Estimated by a model fitted to DFT

monoclinic HfO₂ (space group P2₁/c), B_Hf–C_O; ML-predicted HSE06 hybrid DFT; E_bind (neutral pair from neutral constituents, > 0 is attractive): 4.86 eV
4H-SiC (space group P6₃mc), Al_C–Liᵢ; ML-HSE06 hybrid DFT; E_bind (EF = Ev + Eg/2, > 0 is attractive): 1.05 eV